TaTi2SnPd2Pt2 (I-4m2) by ML-r2SCAN → absorptive part of the interband relative permittivity at 5 eV 11.0
Dy2Tm3Ge4 (P21/c) by ML-r2SCAN → N(E_F) with SOC 0.470 per eV per atom